Learned estimates of DFT results (not simulated directly).

Formula, Method, Remark, Young's modulus of elasticity [GPa]
amorphous Si31.4Al4.8Ca4O31.1N28.7, ML-r²SCAN+rVV10, a learned potential made the glass, 148
amorphous P80Si13Ta7 oxide, ML-r²SCAN+rVV10, a learned potential made the glass, 59
amorphous C41Si30H17N12 at 1.963 g/cm³, ML-r²SCAN+rVV10, a learned potential made the glass, 115
amorphous lanthanum strontium zirconium hafnium oxide (La0.43Sr0.31Zr0.19Hf0.07O1.475), ML-r²SCAN+rVV10, a learned potential made the glass, 78
amorphous Hf65Al16Zr15Si4 oxide, ML-r²SCAN+rVV10, a learned potential made the glass, 147
amorphous zinc tin tungsten oxide (Zn0.48Sn0.46W0.06O1.58), ML-r²SCAN+rVV10, a learned potential made the glass, 110
amorphous Si30.5Ba8.7Y4.4O16.9N39.5, ML-r²SCAN+rVV10, a learned potential made the glass, 117
amorphous Si38Hf36Li14Nb12 oxide, ML-r²SCAN+rVV10, a learned potential made the glass, 87
amorphous Si29Ga27Se44, ML-r²SCAN+rVV10, a learned potential made the glass, 49.6
amorphous B92Nb8 oxide, ML-r²SCAN+rVV10, a learned potential made the glass, 35.2
amorphous Ga33La17Se32S18, ML-r²SCAN+rVV10, a learned potential made the glass, 47.6
amorphous B78Mg22 oxide, ML-r²SCAN+rVV10, a learned potential made the glass, 54
amorphous Ge71Ta29 oxynitride with 64% N, ML-r²SCAN+rVV10, a learned potential made the glass, 117
amorphous La43Nd31Al26 oxynitride with 6% N, ML-r²SCAN+rVV10, a learned potential made the glass, 86
"amorphous Se-Zr-Te (9 at.% Zr and 6 at.% Te, balance Se)", ML-r²SCAN+rVV10, a learned potential made the glass, 14.9
amorphous Si27.1Zr9O47.3N16.6, ML-r²SCAN+rVV10, a learned potential made the glass, 108
amorphous Si68P21Na11 oxide, ML-r²SCAN+rVV10, a learned potential made the glass, 55
"amorphous Ge-Te-Sn-Se (22 at.% Te, 19 at.% Sn and 11 at.% Se, balance Ge)", ML-r²SCAN+rVV10, a learned potential made the glass, 40.5
amorphous aluminum germanium oxide (Al0.63Ge0.37O1.685), ML-r²SCAN+rVV10, a learned potential made the glass, 124
amorphous Sc89Y11 oxynitride with 18% N, ML-r²SCAN+rVV10, a learned potential made the glass, 138
amorphous gallium zinc boron oxide (Ga0.42Zn0.31B0.27O1.345), ML-r²SCAN+rVV10, a learned potential made the glass, 85
amorphous B70Co15Bi15 oxide, ML-r²SCAN+rVV10, a learned potential made the glass, 45.7
amorphous ITZO (In:Zn:Sn = 49:42:9), ML-r²SCAN+rVV10, a learned potential made the glass, 106
amorphous silicon hafnium tungsten zinc oxide (Si0.56Hf0.2W0.13Zn0.11O2.02), ML-r²SCAN+rVV10, a learned potential made the glass, 63
"amorphous Te-Ge-Si-Se (28 at.% Ge, 7 at.% Si and 6 at.% Se, balance Te)", ML-r²SCAN+rVV10, a learned potential made the glass, 20.9
amorphous Hf52Al26Ta22 oxide, ML-r²SCAN+rVV10, a learned potential made the glass, 139
amorphous Ga-Zr-O (cation ratio Ga:Zr = 84:16), ML-r²SCAN+rVV10, a learned potential made the glass, 119
amorphous hafnium barium silicon oxide (Hf0.62Ba0.24Si0.14O1.76), ML-r²SCAN+rVV10, a learned potential made the glass, 90
amorphous Si44N56 at 2.738 g/cm³, ML-r²SCAN+rVV10, a learned potential made the glass, 251
"amorphous Se-H-N-C (14 at.% H, 5 at.% N and 4 at.% C, balance Se, 2.010 g/cc)", ML-r²SCAN+rVV10, a learned potential made the glass, 17.9
"amorphous Se-Ge-As (40 at.% Ge and 17 at.% As, balance Se)", ML-r²SCAN+rVV10, a learned potential made the glass, 29.6
"amorphous B-Fe-Co-Ti (38 at.% Fe, 14 at.% Co and 9 at.% Ti, balance B)", ML-r2SCAN meta-GGA, a learned potential made the glass; the modulus is about 15% above a fully relaxed glass's, 218